tetragonal yttrium molybdate (Y$_2$Mo$_3$O$_{12}$) (P$\bar{4}$2$_1$m); ML-r²SCAN; elastic shear modulus: 30.7 GPa
tetragonal AgZn$_2$AlO$_4$ (I$\bar{4}$2m), neutral missing O atom, O-rich; ML-r2SCAN+rVV10; E$_{form}$: 4.00 eV
monoclinic Se$_2$MgAs$_2$ (Cm); ML-r2SCAN+rVV10; estimated VBM–CBM gap: 0.45 eV
monoclinic Sr$_3$In$_2$Ga$_4$ (C2/m); ML-r²SCAN; formation energy from the elements: -0.55 eV atom⁻¹
orthorhombic tungsten(VI) oxide (WO$_3$) (Amm2), H in an interstitial position; ML-HSE06 (remark: further charges may be stable); (0/+1) CTL above the VBM: 2.82 eV
monoclinic In$_2$PdCu$_6$Al$_3$ (P2/m); ML-r²SCAN; estimated VBM–CBM gap: 0.00 eV
Sb$_2$TeSe$_2$(0001) [R3m]/InGaSb$_2$(112) [P$\bar{4}$m2] [zincblende (110)] interface; ML-r2SCAN+rVV10 with HSE06 band edges; VBO (Sb$_2$TeSe$_2$ relative to InGaSb$_2$): -0.63 eV
Y$_3$Zr on top of a-ZrO$_2$; ML-r²SCAN (remark: a learned potential made the glass); unrelaxed W$_{ad}$: 4.60 J/m^2
trigonal Zn$_3$BeS$_4$ (P3m1); ML-r2SCAN and HSE06; low-frequency dielectric constant: 8.0
monoclinic Li$_2$B$_{12}$H$_{12}$ (P2$_1$/c); ML-r²SCAN; effective mass of holes: 7.8 mₑ
HfOs on top of a-Al$_2$O$_3$; ML-r²SCAN (remark: a learned potential made the glass); unrelaxed W$_{ad}$: 3.28 J/m^2
monolayer WS$_2$/Fe(100); ML-r2SCAN+rVV10; work per unit area to rigidly separate the interface: 1.12 J/m^2